Approximate values from a learned model for possibly hypothetical materials.

Within ML-r²SCAN, CaCu2Ge2(101) surface (I4/mmm) is found to have a work function of 3.0 eV.